ML-r²SCAN+rVV10 gives K₄BeBiAs in Cm (temperature: 300) an isotope-pure κph at room temperature, averaged over directions (BTE, r2SCAN) of 0.75 W m⁻¹ K⁻¹.
ML-r²SCAN+rVV10 predicts that Ga₄Se₃ in Pnnm has an isotope-pure κph at room temperature, averaged over directions (BTE, r2SCAN) of 1.31 W m⁻¹ K⁻¹.
ML-r2SCAN meta-GGA predicts that Mg₂Co₂B₇AsO₁₇ in Pnnm (at 300 K) has a kL (no isotope scattering) of 8.1 W m⁻¹ K⁻¹.
ML-r2SCAN meta-GGA predicts that MgGaRhO₄ in P4₁22 (at 300 K) has a kL (no isotope scattering) of 42 W m⁻¹ K⁻¹.
ML-r2SCAN meta-GGA predicts that Ba3Ca2Ge5N10 in Pna21 (temperature: 300) has an isotope-pure κph at room temperature, averaged over directions (BTE, r2SCAN) of 1.72 W m⁻¹ K⁻¹.
ML-r2SCAN meta-GGA predicts that Cu₃MgZn₂AlSiTe₈ in P2 has an isotope-pure κph at room temperature, averaged over directions (BTE, r2SCAN) of 6.5 W m⁻¹ K⁻¹.
ML-r2SCAN meta-GGA predicts that ErCu₃O₂(SeO₃)₂F in Pmmn (at 300 K) has a kL (no isotope scattering) of 1.56 W m⁻¹ K⁻¹.
ML-r2SCAN meta-GGA predicts that kesterite-type Ag₂ZnGeSe₄ has an isotope-pure κph at room temperature, averaged over directions (BTE, r2SCAN) of 0.56 W m⁻¹ K⁻¹.
ML-r2SCAN meta-GGA predicts that Ag2CoSe2 in Ibam (at 300 K) has a kL (no isotope scattering) of 0.63 W m⁻¹ K⁻¹.
ML-r2SCAN meta-GGA gives Ta₂Cd₂Te₂O₁₃ in I4₁32 (at 300 K) a kL (no isotope scattering) of 3.8 W m⁻¹ K⁻¹.
ML-r²SCAN+rVV10 gives BiYTe₂ in P1 (at 300 K) a kL (no isotope scattering) of 1.30 W m⁻¹ K⁻¹.
ML-r²SCAN+rVV10 gives AgIn₂AsTe₂ in P-1 (at 300 K) a kL (no isotope scattering) of 1.45 W m⁻¹ K⁻¹.
ML-r²SCAN+rVV10 predicts that HfPbS₃ in Pnma (at 300 K) has a kL (no isotope scattering) of 1.67 W m⁻¹ K⁻¹.
ML-r2SCAN meta-GGA gives LiSrBO3 in Cm (at 300 K) a kL (no isotope scattering) of 3.18 W m⁻¹ K⁻¹.
ML-r2SCAN meta-GGA predicts that hafnium pyroarsenate (HfAs₂O₇) in Cc (at 300 K) has a kL (no isotope scattering) of 2.04 W m⁻¹ K⁻¹.
ML-r2SCAN meta-GGA gives SrVTeO6 in P312 (at 300 K) a kL (no isotope scattering) of 4.1 W m⁻¹ K⁻¹.
ML-r2SCAN meta-GGA predicts that KLaHf₂Te₂O₁₂ in Pc (at 300 K) has a kL (no isotope scattering) of 2.46 W m⁻¹ K⁻¹.
ML-r2SCAN meta-GGA predicts that Na₂ThNpN₄ in P2/m (temperature: 300) has an isotope-pure κph at room temperature, averaged over directions (BTE, r2SCAN) of 6.1 W m⁻¹ K⁻¹.
ML-r2SCAN meta-GGA gives HgMgIn4S8 in C2 (at 300 K) a kL (no isotope scattering) of 1.99 W m⁻¹ K⁻¹.
ML-r2SCAN meta-GGA predicts that MgZn2N2 in P-3m1 (at 300 K) has a kL (no isotope scattering) of 3.7 W m⁻¹ K⁻¹.
ML-r²SCAN+rVV10 gives Re₂SnGe₄Te₂O₁₈ in I4mm (at 300 K) a kL (no isotope scattering) of 6.6 W m⁻¹ K⁻¹.
ML-r2SCAN meta-GGA predicts that Rb3PbNp2O9 in P-3m1 (at 300 K) has a kL (no isotope scattering) of 3.13 W m⁻¹ K⁻¹.
ML-r²SCAN+rVV10 predicts that SrThP2S8 in P42/mbc (at 300 K) has a kL (no isotope scattering) of 1.80 W m⁻¹ K⁻¹.
ML-r²SCAN+rVV10 gives Si₈SnGe₇Sb₈As₈ in P-1 (at 300 K) a kL (no isotope scattering) of 6.4 W m⁻¹ K⁻¹.